{"formula": "Pd3Zn2Ru", "sg": "R-3m", "xc": "ML-r²SCAN", "intraband plasma frequency [eV]": 4.41}
{"formula": "Na₂CeCu₂S₄(110) surface", "sg": "C2/m, no. 12", "xc": "ML-r2SCAN+rVV10", "ionization potential [eV]": 4.35}